ScVO2Br2 in Pmm2 was studied in ML-HSE06, where its estimated VBM–CBM gap equals 2.72 eV. Within ML-r²SCAN+rVV10, a (10-1) slab of monoclinic Na2TeI6 in #14 is found to have an E_vac − E_VBM of 6.39 eV. Within ML-r²SCAN with HSE06 band edges, AlGaN2(0001) contacted by YGe (remark: this method failed a lab check) is found to have a Schottky barrier to the conduction band of 1.32 eV. Within ML-r²SCAN+rVV10, R-3c LaAlO3(01-12) on R-3m LaCuO2(01-12) (remark: this method failed a lab check) is found to have a work of separation W_sep of 1.40 J/m². Within ML-HSE06, a (13-2) slab of monoclinic BaCoSbO5 in #15 (from the bulk band edges) is found to have an E_vac − E_VBM of 6.88 eV. Within ML-r²SCAN+rVV10, trigonal Y2Mg4C3Se in #164 is found to have a bulk modulus B0 of 97 GPa. Nb7Ni50Ti32Zr11 metallic glass was studied in ML-r²SCAN (remark: a learned potential made the glass; the modulus is about 15% above a fully relaxed glass's), where its Young's modulus of elasticity equals 106 GPa. monoclinic Sr2Bi2O2Se3 in #12 was studied in ML-r²SCAN, where its bulk modulus B0 equals 41.3 GPa.